Read every value below as a machine-learned estimate of what the stated method would give, not as a calculation or measurement. Some random noise has been added.

Estimated trap binding energy (last interstitial only, all species neutral, positive if trapped) for the Ni interstitial held at the Ga2V complex in diamond cubic Si (Fd-3m) (estimated HSE06 hybrid DFT): 2.3 eV.
The short answer is that the estimated HSE06 hybrid DFT pairing energy (> 0 is attractive) for neutral defects for the Pd-B pair (Pd_{Ge}–Bᵢ) in α-Ge is about 2.9 eV.
The short answer is that the estimated HSE06 hybrid DFT incremental binding energy (separate cluster and interstitial minus the combined complex, all neutral) for the Ti_i defect bound to the vacancy-dopant cluster BiV in germanium (Ge) is 2.1 eV.
Estimated HSE06 hybrid DFT puts the E<sub>bind</sub> for neutral defects (energy cost of separating the pair) for interstitial O next to interstitial Zr in diamond cubic Si (Fd-3m) at about 0.44 eV.
If you need the neutral-interstitial binding energy for an interstitial Cu atom attached to a monovacancy with two N substituted in its first shell in Ge, estimated HSE06 hybrid DFT gives 3.1 eV.
Based on estimated HSE06 hybrid DFT, the binding energy (> 0 is attractive) for neutral pair from neutral constituents for Cd incorporated on the Ge sublattice neighboring an Au interstitial defect in zinc blende Si₀.₅Ge₀.₅ (F4̄3m, modeled as an ordered alloy) is estimated at 1.7 eV.
Going by estimated HSE06 hybrid DFT, the interstitial trapping energy for an interstitial Li atom held at a cluster of two N substituted next to a vacancy in diamond-cubic germanium (remark: all defects neutral) should be 2.3 eV.
According to estimated HSE06 hybrid DFT, the binding energy (isolated defects minus complex) for neutral pair from neutral constituents for the Mo–As complex (Mo_Si–As_Si) in elemental silicon equals about 1.51 eV.
The value we adopt for the estimated HSE06 hybrid DFT binding energy of the complex for neutral pair from neutral constituents (isolated defects minus complex) of the (La_Ge–Sᵢ) defect complex in zinc-blende Si₀.₅Ge₀.₅ (long-range-ordered alloy) is about 2.16 eV.
Q: What is the estimated HSE06 hybrid DFT binding energy of the complex (neutral defects, positive if bound) for the complex formed by a P-for-Si substitution and the Sc interstitial in zinc-blende Si0.5Ge0.5 (ordered alloy)? A: about 0.48 eV.
Next is a defect pair of a Ru substitutional and a La substitutional (RuSi–LaSi) in diamond cubic Si (Fd-3m), where estimated HSE06 hybrid DFT puts the binding energy (neutral defects, isolated defects minus complex) at 2.0 eV.
The estimated HSE06 hybrid DFT result for the association energy for neutral pair from neutral constituents (positive = bound) of a complex of substitutional phosphorus and an iron interstitial defect in α-Ge is 1.1 eV.
[estimated HSE06 hybrid DFT] The incremental binding energy (separate cluster and interstitial minus the combined complex, all neutral) for the complex formed when a single W interstitial joins the dopant-decorated vacancy Zn4V in α-Ge is 2.39 eV.
